Output of a DFT surrogate for materials that may not exist (not simulated directly)

## Sr3ZnSi [Cmcm]
ML-DFT-r2SCAN results
estimated band-gap energy: 0.0 eV

## monoclinic Ag₄ZnSi₂S₇ [Cc], W dopant on a Si site
ML-r²SCAN with HSE06 band edges results
remark: further charges may be stable
(0/−) acceptor level above the valence band: 2.1 eV

## tetragonal Sr₂ZnN₂ [I4/mmm], N antisite on the Zn site, growth conditions most conducive to defect formation
ML-r²SCAN with HSE06 band edges results
remark: further charges may be stable
ΔHf (EF = E_VBM + Eg/2): 1.4 eV

## monoclinic Al₂Se₃ [Cc], neutral Se vacancy, at the Se-rich extreme
ML-r²SCANh results
formation energy E_f: 2.6 eV

## orthorhombic RbCdCl₃ [Pnma], Tm dopant on a Cd site
ML-r²SCAN+rVV10 with HSE06 band edges results
remark: further charges may be stable; 4f levels left out
(+/0) donor level above the valence band: 4.2 eV

## triclinic BaHf₁₅O₃₁ [P1]
ML-DFT-r2SCAN results
bulk elastic modulus: 193 GPa

## SrCaAl2Si2N6 [P1], at 300 K
ML-DFT-r2SCAN results
lattice contribution to thermal conductivity in the isotopically pure limit: 13 W/(m·K)

## Ba2SiTe2S2 [P-1]
ML-r²SCAN and r²SCAN+rVV10 results
static dielectric constant: 11

## rhombohedral In₃O₄ (101̄4) surface [R3̄m]
ML-DFT-r2SCAN results
vacuum work function: 4.1 eV

## amorphous Mg38Zn28Ta21Ga13 oxide
ML-r²SCAN with HSE06's shift results
remark: a learned potential made the glass; this method failed a lab check
estimated E_Tauc: 4.4 eV

## orthorhombic Ag₃Sn₂ [Pnma]
ML-r²SCAN+rVV10 results
E_f: 0.1 eV/atom

## PtRh7 [P41212], Rh migration by the vacancy mechanism, path: the easiest
ML-r²SCAN on a learned potential's paths results
diffusion barrier: 1.7 eV